Estimates, from a fitted model

# ML-estimated band gap [electron volts]; ML-estimated volume per atom [Å³]; ML-estimated formation enthalpy [eV atom⁻¹]; ML-estimated bulk modulus B [GPa]; ML-estimated Debye characteristic temperature [kelvins]
CuAg2SbS3 | 1.66, 21, -0.24, 33, 150
Ta2PdO6 [C2/m] | 1.93, 12.0, -2.54, 190, 400
Al3Ag3Bi2Te6Se3 | 0.82, 28, -0.43, 35, 160
Al5AgTe8 | 1.92, 31, -0.56, 34, 200
Sc0.03Yb0.97CeS3 | 1.30, 23, -2.30, 80, 280
SrB5H3O10 | 5.93, 9.6, -2.40, 43, 460
BaLa2Fe2O7 [R32] | 2.34, 13.6, -2.89, 140, 410
Cu3Sb6S10I | 1.31, 24, -0.32, 34, 220